Learned estimates of DFT results for real and hypothetical materials (not simulated directly)

We ran ML-r2SCAN + spin-orbit coupling on RaSnS₃ (R3̄, no. 148) and found that its r2SCAN+SOC band gap is 1.59 eV.

When BiNb2O7 (P2) is calculated with ML-r2SCAN + spin-orbit coupling, the r2SCAN+SOC band gap is 0.86 eV.